Estimates for ideal, clean interfaces

Within estimated r²SCAN+rVV10, fcc Rh (111) on top of cubic NbC (100) is found to have a work of separation W_sep of 3.51 J/m2.